Machine-learning estimates for real and hypothetical materials (not simulated directly):

According to ML-r2SCAN+rVV10, the orthorhombic Pb2InGaTe5 (210) surface (space group Pbca, orthorhombic) has an ionization potential of 5.22 eV. According to ML-r2SCAN+rVV10, the triclinic C20H16ClNO (10-1) surface (space group P-1, triclinic) has an ionization potential of 5.13 eV. According to ML-r2SCAN+rVV10, the orthorhombic AgMg2GaS4 (110) surface (space group Pmn21, orthorhombic) has an ionization potential of 6.17 eV. At the ML-r2SCAN level, the monoclinic ZnSe3O9 (001) surface (space group C2/m, monoclinic) shows an ionization potential of 7.65 eV. According to ML-r2SCAN, the (103) surface of Mg5Cu2SnTeS7 (space group P1) has an ionization potential of 5.29 eV. According to ML-r2SCAN+rVV10, the orthorhombic Pb3Zr2S7 (100) surface (space group Cmc21, orthorhombic) has an ionization potential of 5.46 eV. According to ML-r2SCAN+rVV10, the rhombohedral ordered Hg0.25Mg0.75Te (11-20) surface (space group R3m, rhombohedral) has an ionization potential of 5.68 eV. According to ML-r2SCAN, the cubic Y2O3 (111) surface (space group Ia-3, cubic) has an ionization potential of 5.69 eV. At the ML-r2SCAN level, the (711) surface of Tl2PbScIn3S8 (space group C2/m) shows an ionization potential of 5.23 eV. At the ML-r2SCAN level, the trigonal Hf2Al6Zn2In3F39 (11-20) surface (space group P321, trigonal) shows an ionization potential of 9.63 eV. At the ML-r2SCAN level, the trigonal Be24C9N4 (10-11) surface (space group P-3m1, trigonal) shows an ionization potential of 3.40 eV. At the ML-r2SCAN level, the monoclinic Fe4Cu2O7 (100) surface (space group P21/c, monoclinic) shows an ionization potential of 5.05 eV. At the ML-r2SCAN+rVV10 level, the orthorhombic BaZrTe3 (101) surface (space group Pnma, orthorhombic) shows an ionization potential of 4.77 eV. At the ML-r2SCAN+rVV10 level, the tetragonal Ca2BeP2 (101) surface (space group I-42d, tetragonal) shows an ionization potential of 3.43 eV. According to ML-r2SCAN, the orthorhombic Al8ZnGa2P12 (110) surface (space group Pmm2, orthorhombic) has an ionization potential of 5.56 eV. According to ML-r2SCAN, the hexagonal Ag3GdSc2O6 (0001) surface (space group P63/mcm, hexagonal) has an ionization potential of 4.18 eV. At the ML-r2SCAN+rVV10 level, the triclinic Ca5TiSn4(BO3)10 (001) surface (space group P-1, triclinic) shows an ionization potential of 6.52 eV. According to ML-r2SCAN, the tetragonal Sc2O2Se (103) surface (space group I4/mmm, tetragonal) has an ionization potential of 4.59 eV. At the ML-r2SCAN+rVV10 level, the orthorhombic Cd2TeAs (010) surface (space group Pca21, orthorhombic) shows an ionization potential of 5.05 eV. According to ML-r2SCAN, the tetragonal ordered ZnTe0.125Se0.875 (001) surface (space group P-4m2, tetragonal) has an ionization potential of 5.65 eV. At the ML-r2SCAN+rVV10 level, the (112) surface of NiMgGeO4 (space group P4122) shows an ionization potential of 5.76 eV. At the ML-r2SCAN level, the (001) surface of P2O5 (space group P4/nmm) shows an ionization potential of 9.48 eV. According to ML-r2SCAN+rVV10, the monoclinic CrFe2HfN2O4F12 (100) surface (space group C2/c, monoclinic) has an ionization potential of 7.65 eV. At the ML-r2SCAN level, the trigonal Ca5O4(OH)2 (01-12) surface (space group P-3m1, trigonal) shows an ionization potential of 4.29 eV.